{"formula": "Ag", "sg": "Fm-3m", "case": "dilute N solute", "xc": "ML-r2SCAN", "solution energy referenced to the solute's elemental chemical potential [eV]": 2.7}